Machine-learning estimates, not calculations

* diamond cubic Si, interstitial Ni atom next to Be at an interstitial site: surrogate HSE06 (remark: shallow levels aren't counted) ε(+2/0) above the valence band maximum 0.41 eV